Machine-learning estimates, not calculations

half-Heusler YPtSb(100) on tetragonal CdZnTe2(100) [zincblende (110)] by estimated r2SCAN+rVV10 => work of separation per unit area 0.82 J m⁻²
hexagonal NbN(10-10) on orthorhombic CrB(111) by estimated r2SCAN+rVV10 => work of separation per unit area 2.55 J m⁻²
B2 TbMg(110) on orthorhombic Gd3NbO7(100) by estimated r2SCAN+rVV10 (remark: this method failed a lab check: work of separation) => work of separation per unit area 1.7 J m⁻²
I4/mmm WSi2(101) on P4/nmm ZrSiSe(001) by estimated r2SCAN+rVV10 => work of separation per unit area 0.48 J m⁻²
rhombohedral Al2O3(0001) on hexagonal MnTe(10-12) by estimated r2SCAN+rVV10 => work of separation per unit area 0.93 J m⁻²
Pm-3m LaMg(100) on R-3m RbLaS2(10-14) by estimated r2SCAN+rVV10 (remark: this method failed a lab check: work of separation) => work of separation per unit area 0.77 J m⁻²
TiAl(101)–O-terminated delafossite-structured PdCoO2(0001) interface by estimated r2SCAN+rVV10 (remark: this method has passed no lab check, and failed one on pairs that react) => interface separation energy 4.96 J m⁻²
Pm-3m TmMg(110) on I4/mcm Pt3Ge(211) by estimated r2SCAN+rVV10 => work of separation per unit area 4.17 J m⁻²